Surrogate-model predictions

Q: What does surrogate HSE give for Pd on C's site next to a vacancy of C in 3C-SiC (space group F-43m)?
A: The binding energy (positive if they attract) (Pd_C(0) + v_C(+2) → Pd_C–v_C(+2)) is 1.7 eV.

Q: What does surrogate HSE give for a defect pair of substitutional niobium on the magnesium site and substitutional fluorine on the oxygen site in periclase (MgO)?
A: The binding energy (positive if they attract) (F_O(+1) + Nb_Mg(+1) → F_O–Nb_Mg(+2)) is -0.38 eV.

Task: estimate the ML-estimated r²SCAN result for vacancy-mediated fluorine diffusion on the arsenic sublattice in GaAs (space group F-43m) (zinc-blende, 3+ charge state).
Answer: migration barrier 2.14 eV

Task: estimate the surrogate HSE result for Mn_i diffusion in BAs (space group F-43m) (zinc-blende, neutral charge state).
Answer: migration barrier 1.72 eV

Q: What does ML-r²SCAN give for vacancy-mediated arsenic diffusion on the oxygen sublattice in Sc2O3 (space group Ia-3) (bixbyite, 1+ charge state)?
A: The migration barrier is 2.4 eV.

Q: What does ML-HSE give for Mg on Zr's site next to a vacancy of Zr in HfZrO4 (space group Pc) (an ordered alloy)?
A: The binding energy (positive if they attract) (between neutral defects) is 1.57 eV.

Q: What does ML-HSE give for a defect pair of substitutional niobium on the molybdenum site and substitutional lanthanum on the molybdenum site in molybdenite (MoS2) (space group P63/mmc)?
A: The binding energy (positive if they attract) (La_Mo(-1) + Nb_Mo(-1) → La_Mo–Nb_Mo(-2)) is -0.47 eV.

Q: What does ML-HSE give for a defect pair of interstitial vanadium and interstitial vanadium in zinc-blende GaP (remark: shallow levels aren't counted)?
A: The transition level above valence band (+3/+2) is 0.02 eV.